Machine-learning estimates, not calculations

tungsten mononitride (0001) on magnesium oxide (100) by ML-estimated r²SCAN+rVV10 (remark: this method failed a lab check: work of separation) -> W_sep 1.2 J/m^2
copper (111) on lithium bromide (100) by ML-estimated r²SCAN+rVV10 (remark: this method failed a lab check: work of separation) -> W_sep 0.4 J/m^2
molybdenum disilicide (110) on rubidium sulfide (111) by ML-estimated r²SCAN+rVV10 (remark: this method failed a lab check: work of separation) -> W_sep 0.4 J/m^2
nickel ditelluride (0001) on magnesium cyanamide (01-12) by ML-estimated r²SCAN+rVV10 (remark: this method failed a lab check: work of separation) -> W_sep 0.3 J/m^2